A fitted model's guesses for real and hypothetical materials (not simulated directly):

## monoclinic SrRaBaAsP (C2/c, No. 15)
ML-r2SCAN+rVV10 and r2SCAN results
polaron mass for electrons: 0.369 m₀

## orthorhombic CuUSrSeS2 (Cmcm, No. 63)
ML-r2SCAN+rVV10 and r2SCAN results
polaron mass for electrons: 1.14 m₀

## orthorhombic Al2MgSiP4 (Pmc21, No. 26)
ML-r2SCAN+rVV10 and r2SCAN results
polaron mass for electrons: 0.43 m₀

## triclinic CdBAgO3 (P1, No. 1)
ML-r2SCAN results
polaron mass for electrons: 0.73 m₀

## Mg2Be3Cr3Cd4N12 (I-42m)
ML-r2SCAN results
polaron mass for electrons: 1.37 m₀

## cubic lithium bromide (Fm-3m, No. 225)
ML-r2SCAN results
polaron mass for electrons: 0.61 m₀

## tetragonal CuAgCaCl4 (P4122, No. 91)
ML-r2SCAN+rVV10 and r2SCAN results
polaron mass for electrons: 0.63 m₀

## cubic In2PbO4 (Fd-3m, No. 227)
ML-r2SCAN results
polaron mass for electrons: 0.59 m₀

## monoclinic Al7InN8 (Cm, No. 8)
ML-r2SCAN results
polaron mass for electrons: 0.342 m₀

## triclinic CsHS2O7 (P-1, No. 2)
ML-r2SCAN results
polaron mass for electrons: 1.63 m₀

## monoclinic Zn2HgSe3 (Cc, No. 9)
ML-r2SCAN+rVV10 and r2SCAN results
polaron mass for electrons: 0.086 m₀

## monoclinic PtNiY2O6 (P21/c, No. 14)
ML-r2SCAN results
polaron mass for electrons: 4.9 m₀